La2NbO5 in I4/m | ML-r2SCAN shifted to the HSE06 gap | ordinary refractive index at 589 nm: 2.26
ZnInPSe in R3m | ML-DD-r2SCANH with spin-orbit coupling | energy by which the lowest direct gap exceeds the band gap with the DD-r2SCANH functional: 0.000 eV
La3Y2Si3B8Ir5 in P4/nmm | ML-r²SCAN | Im ε_inter at ħω = 1.5 eV: 15.4
Ca2PdZn6 in C2/m | ML-r²SCAN | DOS(EF): 0.371 per eV per atom
Hf4SbTe5 in C2/m | ML-r2SCAN+rVV10 | T_lum (film thickness 10 nm): 36.2 %
Gd2Mo4O15 in P21/c, at a temperature of 300 K | ML-r²SCAN | constant-volume volumetric heat capacity ρc_v: 1.94 MJ/(m³ K)
SrYMn in P4/nmm | ML-r²SCAN | minimum plasma frequency: 1.07 eV
non-crystalline SnO2-TeO2 (40 mol% TeO2, balance SnO2) | ML-r2SCAN with HSE06's shift (remark: a learned potential made the glass; this method failed a lab check) | real part of the refractive index at 633 nm: 2.092